Estimated by a model fitted to DFT

Compound & Case & Functional & Remark & +4/+2 transition level relative to the CBM (downward) [eV] \\
\hline
monoclinic HfO2 & complex of a single P atom replacing O and an interstitial H atom at nearest-neighbour separation & estimated HSE06 & shallow levels aren't counted & 3.73 \\